At the ML-DFT-r2SCAN level, BaInAlO4 (space group C2) shows an absolute value of the hydrostatic piezoelectric charge coefficient of 5.3 pC/N.
At the ML-DFT-r2SCAN level, FeSb2S4 (space group Pnma) shows a highest zone-center longitudinal optical phonon frequency of 347 cm-1.
According to ML-DFT-r2SCAN, Sc2ZrSn2 (space group P4/mbm) has a resistivity × MFP, worst axis of 31 ×10⁻¹⁶ Ω m².
According to ML-DFT-r2SCAN, Y2CoPt3As4 (space group P-4m2) has an energy of cohesion of 5.0 eV/atom.
At the ML-DFT-r2SCAN level, Y3Pd3Ga8 (space group Immm) shows a mean interband ε″ (800–2500 nm) of 34.
At the ML-r2SCAN+rVV10 level, Br2NiO6 (space group C2/m) (300 K) shows a LTC along the c-axis of 2.1 W/mK.
At the ML-r2SCAN shifted to the HSE06 gap level, Rb2LaAtO6 (space group R-3) shows a long-wavelength index of refraction of 2.0.
At the ML-r2SCAN+rVV10 level, Sr6Sc2Sb5P (space group Pm) shows a ΔE to next CB of 0.1 eV.